Estimates, from a fitted model

Table. ML-estimated compression modulus [GPa].
NdV<sub>2</sub>H<sub>10</sub> is 58
Rb<sub>2</sub>Zn(GeO<sub>3</sub>)<sub>2</sub> is 50
Cd2O4Se is 65
Be<sub>3</sub>Al<sub>1.97</sub>In<sub>0.03</sub>Ge<sub>6</sub>O<sub>18</sub> is 150
Cs<sub>6</sub>MnGe<sub>3</sub>S<sub>10</sub> is 21
LiHfInC is 110
Br<sub>2</sub>O<sub>3</sub> is 17
Nb<sub>2</sub>AsN is 230